Surrogate-model predictions for known or invented materials (not calculations).

ML-r2SCAN+rVV10 with HSE06 band edges run on monolayer BiOI on Zn(0001) (remark: this method failed a lab check) finished: Schottky barrier to the conduction band = -0.3 eV
ML-r2SCAN with HSE06's shift run on non-crystalline Ge21Sb32S47 (at.%) (remark: a learned potential made the glass; this method failed a lab check) finished: predicted Tauc band gap = 0.9 eV